Rb2SnF6 (rubidium hexafluorostannate) (P-3m1) | ML-r2SCAN, quasi-harmonic to first order | mean linear thermal expansion coefficient at 300 K from r2SCAN: 31.1 10⁻⁶/K
Y3Dy3Ge6Se17 (P41212) | ML-r2SCAN and r2SCAN+rVV10 | total (electronic + ionic) dielectric constant: 16.8
RuAl2 (Fddd), Ge on Al's site | ML-r2SCAN with HSE06 band edges (remark: further charges may be stable) | trap level E_t − E_v (1+/0): 0.54 eV
Cs3CuTe6WS8 (P1), v_S center | ML-HSE06 (remark: further charges may be stable) | acceptor ionization energy (0/1-): 1.47 eV
VB2 on Ge(001) | ML-r2SCAN with HSE06 band edges (remark: this method failed a lab check) | E_c − E_F at the interface: 0.60 eV
Ta(110) on SrMoO4(112) | ML-r2SCAN+rVV10 (remark: this method failed a lab check) | work of separation W_sep: 1.90 J/m²
VSiI3 (2L) | ML-r2SCAN+rVV10 (remark: this method failed a lab check) | ideal work of separation: 0.212 J/m²
1L PtSe2/IrTe2 interface | ML-r2SCAN+rVV10 with HSE06 band edges (remark: this method failed a lab check) | E_c − E_F at the interface: 0.81 eV
CaH2P2O7 (C2/c), Ho on Ca's site, in the growth that favours it most | ML-r2SCAN with HSE06 band edges (remark: further charges may be stable) | formation energy with the Fermi level at midgap: 0.95 eV
Sc15Ga9Co3BiAu2 (R3), (0001) surface | ML-r2SCAN | work function φ: 3.46 eV
Er-Mg-Ta-Nb compound Er3Mg9Ta2Nb16 (R3m) | ML-r2SCAN | bulk modulus B: 96 GPa
Mg-Cr-Mn compound MgCrMn (I212121) | ML-r2SCAN | ω_p: 2.09 eV